Surrogate-model predictions

ML-predicted r²SCAN+rVV10 predicts that F-43m ZnS (110) grown on Pnma Ca3AsN (100) has a work of separation of 1.37 J/m².

ML-predicted r²SCAN+rVV10 predicts that C2/c Ta6S (001) grown on P-3m1 MgBr2 (0001) (remark: this method failed a lab check: work of separation) has a work of separation of 0.41 J/m².

ML-predicted r²SCAN+rVV10 gives P-3m1 HfSe2 (0001) grown on Fm-3m SrSe (100) a work of separation of 0.35 J/m².

ML-predicted r²SCAN+rVV10 gives Fm-3m YH2(110) on P-3m1 PtTe2(0001) a work of separation of 1.29 J/m².

ML-predicted r²SCAN+rVV10 gives P63mc CuI (0001)B grown on R-3m Bi2Se3 (0001) a work of separation of 0.22 J/m².

ML-predicted r²SCAN+rVV10 gives P21/c MoO2 (100) grown on P63/mmc MoS2 (0001) (remark: this method failed a lab check: work of separation) a work of separation of 0.57 J/m².

ML-predicted r²SCAN+rVV10 predicts that Cmcm YGe (111) grown on P4/nmm ZrSiS (001) has a work of separation of 1.17 J/m².

ML-predicted r²SCAN+rVV10 gives Fm-3m Co2MnGa (100) grown on Pna21 BiInO3 (110) (remark: this method failed a lab check: work of separation) a work of separation of 1.81 J/m².